Approximate values from a learned model for known or invented materials

BiCu2TaS4 [P-42m] | ML-r2SCAN meta-GGA | polaron binding energy E$_{pol}$ (electron) 13 meV
ZnBe$_4$Se$_5$ [Cmc2$_1$] | ML-r2SCAN meta-GGA | polaron binding energy E$_{pol}$ (electron) 30 meV
InGeS$_3$ [C2/m] | ML-r2SCAN+rVV10 and r2SCAN | polaron binding energy E$_{pol}$ (electron) 24 meV
K$_7$Zn$_7$InSe$_9$S$_2$ [Cc] | ML-r2SCAN+rVV10 and r2SCAN | polaron binding energy E$_{pol}$ (electron) 39 meV